# Machine-learning estimates for materials that may not exist

AlY17B36 (space group R-3m)
functional: ML-r²SCAN
estimated E_gap: 0.00 eV

SbAcO₃ (space group P2₁/m, No. 11)
functional: ML-G0W0 with spin-orbit coupling
estimated E_gap: 3.43 eV

Al₀.₅₆₂₅Ga₀.₄₃₇₅Sb/Zn₀.₅Cd₀.₁₈₇₅Mg₀.₃₁₂₅Te heterojunction, coherently strained to (001)-oriented InAs
functional: ML-HSE06 + spin-orbit coupling
remark: this method failed a lab check
valence-band edge of Al₀.₅₆₂₅Ga₀.₄₃₇₅Sb above that of Zn₀.₅Cd₀.₁₈₇₅Mg₀.₃₁₂₅Te: 0.72 eV

ordered Sr₁.₅Ca₀.₅LaSe₃ (space group Pmmm, No. 47)
functional: ML-r2SCAN+rVV10
estimated E_gap: 0.00 eV